All results below come from a machine-learned surrogate that estimates what the named method would give; none is a calculation or measurement. Some random noise has been added.

For the binding energy of the complex (positive means attraction) for neutral defects for Al substituting for La paired with Na substituting for La in hexagonal La2O3, the estimated DFT-HSE06 value is 0.8 eV.
Within estimated DFT-HSE06, the complex binding energy (positive means attraction) for neutral defects for F replacing O paired with an O-site vacancy (F(O)–V(O)) in cubic Cu2O (Pn-3m, no. 224) comes to 0.6 eV.
Modelling interstitial zinc adjacent to interstitial gold in wurtzite BeO (P6_3mc) with estimated DFT-HSE06, one finds that the binding energy (positive if they attract) (between neutral defects) is 3.46 eV.
For Se on O's site next to interstitial Sc in cubic Y2O3 (Ia-3), estimated DFT-HSE06 gives the binding energy (positive if they attract) (between neutral defects) as 0.6 eV.
For a system consisting of Bi occupying one Se site in the first coordination shell of an added Ta atom on top of the layer in 1L-MoSe2, the estimated DFT-HSE06 complex binding energy (sum of the two neutral formation energies minus that of the neutral pair) is -0.1 eV.
For the binding energy E_b for neutral defects (energy cost of separating the pair) of the (Br_O–P_O) defect complex in tetragonal stannous oxide, estimated DFT-HSE06 yields about 0.94 eV.
The estimated DFT-HSE06 value of the complex binding energy for neutral pair from neutral constituents (positive = bound) for Ba on Mg's site next to N on O's site in MgO (Fm-3m) is 0.2 eV.
Going by estimated DFT-HSE06, the pairing energy (neutral pair from neutral constituents, positive means attraction) for Br on S's site next to C on S's site in zinc-blende ZnS (F-43m) should be about 3.6 eV.
Estimated DFT-HSE06 puts the binding energy E<sub>b</sub> (positive means attraction) for neutral defects for a complex of Fe replacing Hf and Sc in an interstitial position (Fe<sub>Hf</sub>–Sc<sub>i</sub>) in ferroelectric orthorhombic hafnium(IV) oxide at 7.47 eV.
